{"formula": "YIr6B5", "sg": "C2/m, monoclinic", "xc": "ML-r²SCAN", "predicted band gap [eV]": 0.00}
{"formula": "Mn2Tl4SiGeSe8", "sg": "I4/mmm, tetragonal", "xc": "ML-r2SCAN+rVV10", "predicted band gap [eV]": 0.54}
{"formula": "Y11Ga3Cu6Si3Ir2Pt6", "sg": "P4/nmm, tetragonal", "xc": "ML-r²SCAN", "predicted band gap [eV]": 0.00}
{"formula": "ThNi2Ge3", "sg": "I4/mmm", "xc": "ML-r²SCAN", "predicted band gap [eV]": 0.00}
{"formula": "ZnCdFePt2Au2", "sg": "P4/mmm", "xc": "ML-r²SCAN", "predicted band gap [eV]": 0.00}
{"formula": "CsTa5", "sg": "C2/m, monoclinic", "xc": "ML-r2SCAN+rVV10", "predicted band gap [eV]": 0.00}
{"formula": "Sr2GdO3", "sg": "I4mm, tetragonal", "xc": "ML-r²SCAN", "predicted band gap [eV]": 0.00}
{"formula": "KTiNbO5", "sg": "C2/c, monoclinic", "xc": "ML-r²SCAN", "predicted band gap [eV]": 3.19}
{"formula": "HfSb", "sg": "Cmcm, orthorhombic", "xc": "ML-r2SCAN+rVV10", "predicted band gap [eV]": 0.00}
{"formula": "CoInSr", "sg": "Pnma, orthorhombic", "xc": "ML-r²SCAN", "predicted band gap [eV]": 0.00}
{"formula": "Hf3VBi2Pt14", "sg": "Immm, orthorhombic", "xc": "ML-GGA-PBEsol", "predicted band gap [eV]": 0.00}
{"formula": "Mn3SnSe4", "sg": "P2/c, monoclinic", "xc": "ML-r2SCAN+rVV10", "predicted band gap [eV]": 0.55}
{"formula": "ScInVCl6", "sg": "P-31c", "xc": "ML-r2SCAN+U+rVV10", "predicted band gap [eV]": 2.16}
{"formula": "La3AuN", "sg": "Pnma", "xc": "ML-r2SCAN+rVV10", "predicted band gap [eV]": 0.00}
{"formula": "Li4Zr14ZnCuN17", "sg": "Fmm2, orthorhombic", "xc": "ML-OFR2", "predicted band gap [eV]": 0.00}
{"formula": "Ti4Ni5Cu", "sg": "P4/mmm, tetragonal", "xc": "ML-r²SCAN", "predicted band gap [eV]": 0.00}